Machine-learning estimates, not calculations

| compound | functional | work of separation [J/m²] |
|---|---|---|
| Cu(110) [Fm-3m]/V2B3(010) [Cmcm] interface | ML-estimated r2SCAN+rVV10 | 3.9 |
| ZnTe(111)A [F-43m]/KSmS2(0001) [R-3m] interface | ML-estimated r2SCAN+rVV10 | 0.3 |
| Ag2GeO3(001) [P2_12_12_1]/Y2Ti2O7(100) [Fd-3m] interface | ML-estimated r2SCAN+rVV10 | 1.4 |
| I4/mmm K2HgO2(110) on Fdd2 Ag2O3(010) | ML-estimated r2SCAN+rVV10 | 1.8 |